HfAg — ML-estimated elastic constant C12: 55 gigapascals

Product: Ir0.85Fe0.15
ML-estimated C12: 261 GPa